Rough figures, taken from calculations and perturbed at random

1. monoclinic HfO₂, F_O–Al_Hf center: approximate HSE06 binding energy (positive if they attract) (Al_Hf(0) + F_O(+1) → Al_Hf–F_O(+1)) 0.06 eV